Dy on Cd's site in CdIn4As4S in R3m (in the growth that favours it most) was studied in ML-r²SCAN+rVV10 with HSE06 band edges (remark: further charges may be stable), where its defect formation energy E^f for a mid-gap Fermi level equals 1.10 eV.
Ti_i in In4Ti3O12 in P2/c (at the allowed chemical potentials that minimize its formation energy) was studied in ML-r²SCAN with HSE06 band edges (remark: further charges may be stable), where its defect formation energy E^f for a mid-gap Fermi level equals -1.32 eV.
Within ML-r²SCAN with HSE06 band edges, Al_Li in Li2Se (lithium selenide) in P43212 (at the allowed chemical potentials that minimize its formation energy) (remark: further charges may be stable) is found to have a defect formation energy E^f for a mid-gap Fermi level of 0.93 eV.
Within an ML model of the study of a defect (r²SCAN+rVV10, against HSE06's band edges), Si_B in GaB4As5 in I-4 (remark: further charges may be stable) is found to have a ΔEf of the defect at midgap under optimal growth conditions for its formation of 1.34 eV.
Cl on O's site in Sr2In2O5 in Ima2 (in the growth that favours it most) was studied in ML-r²SCAN with HSE06 band edges (remark: further charges may be stable), where its defect formation energy E^f for a mid-gap Fermi level equals 0.89 eV.
Mo on V's site in AgVO3·H2O in Pnma (in the growth that favours it most) was studied in ML-r²SCAN+rVV10 with HSE06 band edges (remark: further charges may be stable), where its defect formation energy E^f for a mid-gap Fermi level equals 0.25 eV.
Cl_O in Hf3ZrO8 in P-1 (at the allowed chemical potentials that minimize its formation energy) was studied in ML-r²SCAN with HSE06 band edges (remark: further charges may be stable), where its defect formation energy E^f for a mid-gap Fermi level equals 0.95 eV.
Within ML-r²SCAN+rVV10 with HSE06 band edges, P_i in Pb4SnTe5 in R-3m (at the allowed chemical potentials that minimize its formation energy) (remark: further charges may be stable) is found to have a defect formation energy E^f for a mid-gap Fermi level of 1.78 eV.